Ti2MnSr3O9 [P-3m1, No. 164] by ML-r2SCAN+U and HSE06 -> total infrared absorption intensity 29598 km/mol
Al2CuLiS4 [P2_1, No. 4] by ML-r2SCAN+rVV10 and r2SCAN -> total infrared absorption intensity 3115 km/mol
CoNiGd3S7 [P6_3, No. 173] by ML-r2SCAN and HSE06 -> total infrared absorption intensity 4250 km/mol
Ag2MgF8 [P2_1/c, No. 14] by ML-r2SCAN -> total infrared absorption intensity 2312 km/mol
Cu5Yb2B4O14 [P-1, No. 2] by ML-r2SCAN and HSE06 -> total infrared absorption intensity 20725 km/mol
Sc2Ge4Sb4PbSe14 [P-6m2, No. 187] by ML-r2SCAN -> total infrared absorption intensity 10614 km/mol
GaGe3N5 [P6_3/mmc, No. 194] by ML-r2SCAN -> total infrared absorption intensity 7805 km/mol
Hf3O3N2 [Cmc2_1, No. 36] by ML-r2SCAN -> total infrared absorption intensity 11957 km/mol
VAlBi2O6 [P2_1/c, No. 14] by ML-r2SCAN+U and HSE06 -> total infrared absorption intensity 12376 km/mol
C7H7MnN7O [Cc, No. 9] by ML-r2SCAN+rVV10 and r2SCAN -> total infrared absorption intensity 7682 km/mol
InZn3LiS5 [P2_1, No. 4] by ML-r2SCAN and PBEsol+U -> total infrared absorption intensity 3090 km/mol
Sn4TiHf3O12 [Pm, No. 6] by ML-r2SCAN -> total infrared absorption intensity 24758 km/mol